NdPdBi(110) deposited on cubic CdSe(110) | ML-r2SCAN+rVV10 with HSE06 band edges (remark: 4f levels left out) | valence offset (film less substrate): 1.8 eV
orthorhombic C3H7MgNO7 (P212121) | ML-r2SCAN+rVV10 | shear modulus: 16 GPa
orthorhombic ordered In0.4Ga0.6CuSe2 (Pnc2) | ML-r2SCAN+rVV10 | formation energy: -0.5 eV per atom
Y6AsP2S3 (C2/m), As migration by the vacancy mechanism, path: the easiest | ML-r2SCAN on a learned potential's paths | migration barrier: 2.9 eV